Estimates, from a fitted model

# ML-estimated band gap [eV]; ML-estimated thermal conductivity [W m⁻¹ K⁻¹]
ZnN2O, 4.0 3.68
K3Sm0.8Pr0.2As2S8, 2.3 0.84
LiCaAs0.96P0.04O4, 5.6 3.12
Ir6In31.68Ga0.32S21, 1.5 1.59
ZnAl2S0.06Se3.94, 3.4 2.96
SrNbC6S5N7, 2.9 2.05
Rb2Ge2Hg3O8, 3.0 1.25
Pt0.98Nb0.02O2, 1.4 43.4
AgBiTa0.02P1.98Se6, 1.4 1.19
Zn3Sb2GeSe8, 1.5 0.74
Ga0.96Hg0.04Sb0.95Te0.05, 0.65 7.6
Bi(InS2)3, 1.6 0.89
Mo0.61W0.39S2, 2.0 77
Sr5CdSnSeS7, 2.7 0.73
Pr4Zr3S12, 1.6 1.17
CaHfSi9N14, 4.7 8.4